A machine-learned model estimated all of the following values to approximate the stated functional; they are not calculations or measurements. Some random noise has been added.

For one Mn atom in place of a host Si atom adjacent to Ca at a site normally held by Si in Si (Fd-3m), the estimated HSE06 binding energy (cost of moving the two defects far apart, all species neutral) is 2.3 eV.
The estimated HSE06 value of the neutral binding energy (referenced to the two isolated neutral defects, positive if pairing is favoured) for the centre in SiGe (F-43m) resulting from the capture of the Au interstitial by a single Si vacancy is about 3.5 eV.
Turning to Ag at an interstitial site next to one C atom in an interstitial position in rock-salt MgO, the estimated HSE06 binding energy (cost of moving the two defects far apart, all species neutral) amounts to about 4.8 eV.
Estimated r2SCAN puts the bulk-to-interface segregation energy for Mg substituting for Si at the SiGe(110) face beneath a layer of Tl (hcp) (remark: an idealized interface) at about -1.5 eV.
Applied to an extra Ni atom between lattice sites directly beside the Hf_C substitutional defect in C, estimated HSE06 gives the pair binding energy (energy of the isolated neutral defects minus that of the neutral pair) as about 1.96 eV.
The estimated HSE06 value of the pair dissociation energy (energy needed to split the neutral pair into isolated neutral defects) for Pd occupying one B site and F substituting for N side by side in bulk hexagonal BN is 5.06 eV.
With estimated r2SCAN, the relaxed interfacial work of separation for the TiN(001)/rock salt-type NaCl(001) junction incorporating 1/4 ML of F (remark: not checked against measurements) is 0.22 J/m2.
For interstitial Ni and Sn occupying one Cu site on neighbouring sites in Cu2O (remark: all defects neutral), the estimated HSE06 defect-pair binding energy is 1.5 eV.
Within estimated HSE06, the pair binding energy for the Mo_i defect adjacent to the Zn_Ti substitutional defect in rutile TiO2 (remark: all defects neutral) comes to about 4.8 eV.
Q: What is the estimated HSE06 binding energy (energy released when two neutral defects form a neutral pair) for Pt occupying one Ga site as a nearest neighbour of a single Zn atom replacing Ga in InGaAs2 (P-4m2)? A: about 0.0 eV.
The estimated r2SCAN number for the dopant segregation energy of an interface between Hf5Ge3 and SiGe(110) containing substitutional B on the Si site (remark: an idealized interface) is -0.9 eV.
For the Pt-on-Si substitution in the first coordination shell of the As-on-O substitution in SiO2 (remark: all defects neutral), estimated HSE06 gives the defect-pair binding energy as 4.35 eV.
Estimated association energy (energy released on pairing, with all species neutral) for the Au adatom with a single Sr atom replacing Mo as its nearest neighbour in monolayer MoS2 (estimated HSE06): 1.5 eV.
As for an interface holding F at a dose of 3.0e14 cm^-2 between Nb(110) and Ta2C(0001) (anti-CdI2 structure) (remark: not checked against measurements), the work of separation (relaxed separated slabs minus the joined interface, per unit area, with the impurity on its preferred side) with estimated r2SCAN comes out at 3.5 J/m2.
